Learned estimates of DFT results for possibly hypothetical materials

ML-DFT-r2SCAN run on Zn4MnS5 in R3m finished: effective mass of electrons = 0.86 m_e
ML-r²SCAN+rVV10 with HSE06 band edges run on Ge (111) (Fd-3m)/Ba2ZnN2 (001) (I4/mmm) finished: valence band offset ΔE_v (positive if lower in Ba2ZnN2) = 0.35 eV
an ML model of the study of adsorption in HSE06+D4 (starting from r²SCAN's structures) run on V3GaN(130) slab in Cmcm finished: hydrogen adsorption energy E_ads at the HSE06-D4 level = -1.06 eV
ML-DFT-r2SCAN run on Zr24Zn20CoNi3 in P-6 finished: ω_p = 1.72 eV